Task: estimate the ML-DFT-r2SCAN result for NaRhCd3 (Cmmm).
Answer: mass density 7.07 g/cm^3